Machine-learning estimates, not calculations

Calculations on interstitial Hf in the first coordination shell of a single In atom replacing Hf in monoclinic HfO2 with estimated HSE06 (remark: shallow levels aren't counted) yield a E(-1/-2) − E_VBM of 5.41 eV.
Calculations on the Be_Si-Li_i complex in 3C-SiC (F-43m) with surrogate HSE06 (remark: shallow levels aren't counted) yield a thermodynamic 0/-1 level above the valence band of 0.56 eV.